Estimates, from a fitted model

Columns: ML-estimated energy of formation [eV/atom]; ML-estimated θ_D [K]; ML-estimated volume per atom [Å³]
RbPr(WO4)2: -2.68 304 14.3
Y3Pd2Cl13: -1.92 179 27
NRb3: 0.08 103 44
InAg2: -0.05 200 18.5
Cl2Fe3O6P2: -1.90 359 14.8
SnBi2Ir2S8: -0.46 236 21
AgF4Sm: -3.23 278 14.5
AlSb2Te2Br4: -0.65 134 33